RbTlS2 (space group I4/mcm, no. 140) | ML-r²SCAN | hole effective mass mp* 1.40 m₀
AlAuZn3 (space group I4mm, no. 107) | ML-r²SCAN | predicted electronic band gap 0.00 eV
amorphous Nb2Ti2O9 on Ge | ML-r2SCAN with hybrid band edges (remark: a learned potential made the glass; this method failed a lab check) | CBO (Nb2Ti2O9 relative to Ge) 1.08 eV
Rb2TeO3 (space group P321, no. 150) | ML-r2SCAN+rVV10 (remark: without LO-TO splitting) | highest-frequency Γ mode without LO–TO splitting 774 cm-1
NaScF6 (space group R-3) | ML-r2SCAN+U (remark: without LO-TO splitting) | highest-frequency Γ mode without LO–TO splitting 597 cm-1
(NO2)8(AsClF5)(AsF6)7 (space group Amm2, no. 38) | ML-HSE06+D3 | ΔEf -1.48 eV atom⁻¹
(110)-oriented Fe2Co3CuAl6 surface (space group P4/mmm, no. 123) | ML-r²SCAN | WF 4.77 eV
Sr2CoN (space group I4/mcm, no. 140) | ML-PBEsol | ΔEf -0.43 eV atom⁻¹
Pd8Ga2As (space group C2/m, no. 12) | ML-r²SCAN | ΔEf -0.46 eV atom⁻¹
Sr2YMn2O7 (space group I4/mmm) | ML-r2SCAN+U | ħω_p 2.57 eV
ML PtSe2 contacted by PtTe | ML-r2SCAN+rVV10 with HSE06 band edges (remark: this method failed a lab check) | electron Schottky barrier 0.84 eV
Mo2B in contact with InAs(100) | ML-r²SCAN | interfacial energy σ 1.52 J m⁻²
TlGaAs2Pd8 (space group C2/c, no. 15) | ML-r²SCAN | ħω_p 3.35 eV
C10H10Cl2Br2OS (space group P-1, no. 2) | ML-r2SCAN+rVV10 | conduction-band effective mass 5.2 m₀
(010)-oriented Na3GdF2Br4 surface (space group P21/c, no. 14) | ML-r²SCAN | VBM depth below vacuum 6.85 eV
(10-14)-oriented Pt3Al4 surface (space group R-3m, no. 166) | ML-PBEsol | WF 4.45 eV
K5Na3Cl8 (space group R-3m, no. 166) | ML-r2SCAN+rVV10 | conduction-band effective mass 0.44 m₀
La2Si2O7 (space group C2/m, no. 12), chromium incorporated on the lanthanum sublattice (Cr_La), in the growth environment that most promotes this defect | ML-r2SCAN with HSE06 band edges (remark: further charges may be stable) | defect formation energy at mid-gap 1.75 eV
RbSc2PS2 (space group P-3m1) | ML-HSE06 | predicted electronic band gap 1.03 eV
Tc2FeGa3 (space group P4/mmm, no. 123) | ML-r²SCAN | ΔEf -0.07 eV atom⁻¹
junction between Pb0.5Ba0.5HfO3 and BiYO3 on SrZr0.75Sn0.25O3(001) | an ML model of a dielectric-dependent hybrid with spin–orbit coupling (remark: this method failed a lab check) | VBO (Ba0.5Pb0.5HfO3 relative to BiYO3) -0.61 eV
(001)-oriented AgNb2F12 surface (space group P-1, no. 2) | ML-r2SCAN+D4 | VBM depth below vacuum 9.66 eV
P6/mmm NbB2(10-11) on Cmce Ga(001) | ML-r2SCAN+rVV10 (remark: this method failed a lab check) | work of separation 1.92 J m⁻²
LaRuOsSi2 (space group P4/nmm, no. 129) | ML-r²SCAN | ħω_p 3.93 eV
(20-21)-oriented MoW17Se22S28O4 surface (space group P-3m1, no. 164) | ML-r2SCAN+rVV10 | E_surf 0.91 J m⁻²
amorphous silicon zinc oxide (Zn/(Si+Zn) = 0.33) | ML-r2SCAN+rVV10 (remark: a learned potential made the glass) | mass density (ρ) 2.98 g/cm3
Co2Si(101) [Pnma] on top of LaInO3(001) [Pnma], lattice match 2 | ML-r2SCAN+rVV10 with HSE06 band edges (remark: this method failed a lab check) | electron Schottky barrier 1.38 eV
Mn3Si (space group Fm-3m), neutral Mn vacancy, Mn-rich | ML-r²SCAN | formation energy E_f 0.68 eV
Sr3Ca9Ga8O24 (space group Cmc21, no. 36), antisite strontium on the gallium sublattice (Sr_Ga) | ML-r2SCAN with HSE06 band edges (remark: further charges may be stable) | ε(0/-) − Ev 1.53 eV
TiScTe (space group P4/nmm), (111) surface | ML-r²SCAN | E_surf 0.88 J m⁻²
CdGa4As4Se (space group R3m), Li on Cd's site | ML-HSE06 (remark: further charges may be stable) | ε(+/0) − Ev 0.01 eV
Sr2TiRhO6 (space group Fm-3m) | ML-r²SCAN | shear elastic modulus 105 GPa